Approximate values: calculated results with some random noise added.

With approximate DFT (r2SCAN), the segregation energy (from the interior of Si0.5Ge0.5) for Ga in place of Ge or Si at the interface of Si0.5Ge0.5 on Si(001) (0.84×10¹⁴ per cm²) (remark: the alloy is an ordered stand-in) is about 0.12 eV.
If approximate DFT (r2SCAN) is used for interstitial Cl at the In0.25Ga0.75N/GaN(0001) interface (2.85 x 10^14 cm^-2), the resulting segregation energy (from the interior of GaN) is about -1.23 eV.
Approximate DFT (r2SCAN) puts the segregation energy (from the interior of GaAs) for substitutional In on the Al or Ga site at the Al0.5Ga0.5As/GaAs(001) heterointerface (1.56 x 10^14 cm^-2) at -0.03 eV.
We consider carbon substituted for germanium or silicon at the interface of Ge grown on Si(110) (0.8 x 10^14 cm^-2), for which the approximate DFT (r2SCAN) segregation energy (from the interior of Si) is -0.2 eV.
According to approximate DFT (r2SCAN), the segregation energy (from the interior of InP) for substitutional S on the As or P site at the In0.5Ga0.5As/InP(001) heterointerface (0.72 x 10^14 cm^-2) equals about -0.06 eV.
As for the Si-on-Si0.75Ge0.25(001) heterojunction with Sb incorporated on an interfacial Ge or Si lattice site (0.83 x 10^14 cm^-2) (remark: the alloy is an ordered stand-in), the segregation energy (from the interior of Si) with approximate DFT (r2SCAN) comes out at about 0.02 eV.
